Predictions of a model fitted to DFT (not simulated directly)

formula & functional & remark & result \\
\hline
tetragonal CePdAl$_{3}$ & ML-r²SCAN & - & ΔE$_{f}$ -0.70 eV per atom \\
a-SiO$_{2}$/a-HfO$_{2}$ heterostructure with a ternary oxide interlayer of 75 cation% Cs and 25 cation% Sm & ML-r²SCAN & a learned potential made the glass; this method failed a lab check; the HfO2 is largely crystalline & Vth change -1.802 V \\